# Approximate values from a learned model for known or invented materials (not simulated directly)

ML-DFT-r2SCAN gives the (001) surface of KAlH4 (space group I41/a) (from the bulk band edges) a valence band maximum below the vacuum level of 6.42 eV. ML-r2SCAN with HSE06 band edges gives Pm on Ca's site in CaAs2O6 (space group P-31m) (in the growth that favours it most) (remark: further charges may be stable) a defect formation energy with E_F halfway between the VBM and CBM of -0.27 eV.